Approximate values from a learned model for possibly hypothetical materials:

ScAl2CON [R-3m], at 300 K
functional: ML-r²SCAN
isotopically pure lattice thermal conductivity: 29.8 W m-1 K-1

CaZrRe4 (20-21) [P6_3mc]
functional: ML-r²SCAN
specific surface energy: 2.44 J m⁻²

amorphous B-Mg-Si-W-O (cation ratio B:Mg:Si:W = 57:30:8:5)
functional: ML-r²SCAN+rVV10
remark: a learned potential made the glass
ΔE_form: -2.67 eV atom⁻¹

Fm-3m KCl(110) on I4/mmm Ca2ZnN2(001)
functional: ML-r²SCAN+rVV10 with HSE06 band edges
valence-band offset (KCl minus Ca2ZnN2): -4.62 eV

CaLa4Sn15 [P4/mmm]
functional: ML-r²SCAN
plasma frequency ωp: 5.97 eV

P63/mmc La(0001) on P63mc AlN(11-20)
functional: ML-r²SCAN+rVV10 with HSE06 band edges
remark: this method failed a lab check
ΦBn: 2.53 eV

GaN(10-10)–Sr interface
functional: ML-r²SCAN
interfacial energy: 0.22 J m⁻²

LuSn/amorphous Al2O3, interfacial oxygen 4.5 nm⁻²
functional: ML-r²SCAN
remark: a learned potential made the glass
rigid work of separation: 3.17 J m⁻²